# A fitted model's guesses for materials that may not exist (not calculations)

ML-r2SCAN+rVV10 gives tetragonal MoSi2(101) grown on orthorhombic BaCO3(100) a minimum distance across the interface d_min of 1.7 Å. ML-r2SCAN+rVV10 predicts that P6/mmm TaB2(10-11) on P-3m1 HfS2(0001) has a minimum distance across the interface d_min of 2.3 Å. ML-r2SCAN+rVV10 predicts that C2/m In2Si2O7(110) on Pm-3m LiTl(100), fit 4 has a minimum distance across the interface d_min of 1.8 Å. ML-r2SCAN+rVV10 predicts that cubic CoAl(110) grown on B2 ThTe(110) has a minimum distance across the interface d_min of 2.6 Å. ML-r2SCAN+rVV10 predicts that cubic AlAs(110) grown on trigonal Er2O2Se(0001) has a minimum distance across the interface d_min of 1.8 Å. ML-r2SCAN+rVV10 predicts that tetragonal SnO2(110) grown on hexagonal Si3N4(10-10) has a minimum distance across the interface d_min of 1.7 Å. ML-r2SCAN+rVV10 gives tetragonal ZrH2(112) grown on hexagonal MoP(10-10) a minimum distance across the interface d_min of 2.3 Å. ML-r2SCAN+rVV10 predicts that Im-3m Na(110) on R-3c Al2O3(01-12) has a minimum distance across the interface d_min of 2.3 Å. ML-r2SCAN+rVV10 predicts that rhombohedral RbHoSe2(0001) grown on cubic BaO(100) has a minimum distance across the interface d_min of 3.1 Å. ML-r2SCAN+rVV10 gives tetragonal BiOBr(001) grown on B3 AlSb(100), fit 2 a minimum distance across the interface d_min of 3.1 Å. ML-r2SCAN+rVV10 predicts that rhombohedral Al2O3(01-12) grown on rhombohedral Al2O3(0001) has a minimum distance across the interface d_min of 1.8 Å. ML-r2SCAN+rVV10 predicts that I4/mmm Sr4As2O(001) on R3m MoS2(0001) has a minimum distance across the interface d_min of 3.1 Å. ML-r2SCAN+rVV10 gives tetragonal Pd4S(110) grown on SiC(100) (F-43m) a minimum distance across the interface d_min of 2.0 Å. ML-r2SCAN+rVV10 predicts that cubic BP(110) grown on tetragonal ScPO4(100) has a minimum distance across the interface d_min of 1.5 Å. ML-r2SCAN+rVV10 gives cubic YZn(100) grown on scheelite-type CaZnF4(101) a minimum distance across the interface d_min of 2.2 Å. ML-r2SCAN+rVV10 predicts that orthorhombic Pd3Te2(010) grown on cubic ZrRu(100), fit 4 has a minimum distance across the interface d_min of 2.6 Å. ML-r2SCAN+rVV10 predicts that half-Heusler NbFeSb(110) grown on orthorhombic Sb2Se3(101) has a minimum distance across the interface d_min of 2.4 Å. ML-r2SCAN+rVV10 gives Im-3m Fe(110) on Pna21 CdP2(100) a minimum distance across the interface d_min of 2.3 Å. ML-r2SCAN+rVV10 predicts that cubic Laves phase NdMg2(100) grown on tetragonal BaTiO3(100) has a minimum distance across the interface d_min of 2.1 Å. ML-r2SCAN+rVV10 predicts that tetragonal SnO(001) grown on Co2Si-type Ni2Ge(001), fit 3 has a minimum distance across the interface d_min of 2.4 Å. ML-r2SCAN+rVV10 predicts that tetragonal BaTiO3(100) grown on tetragonal K2HgO2(001) has a minimum distance across the interface d_min of 2.1 Å. ML-r2SCAN+rVV10 gives hexagonal V2AlC(0001) grown on cubic SrTiO3(100) a minimum distance across the interface d_min of 2.0 Å. ML-r2SCAN+rVV10 gives rhombohedral Bi2Se3(0001) grown on trigonal Sm2O2S(0001) a minimum distance across the interface d_min of 3.1 Å. ML-r2SCAN+rVV10 predicts that t-ZrO2(100) grown on orthorhombic Mo2C(010) has a minimum distance across the interface d_min of 2.0 Å.